Surrogate-model predictions

crystal & system & method & remark & (0/+1) charge transition level above the VBM [eV] \\
\hline
ferroelectric orthorhombic HfO$_2$ & C-Ca pair (C$_{O}$–Ca$_{Hf}$) & ML-predicted HSE06 & shallow levels aren't counted & 3.3 \\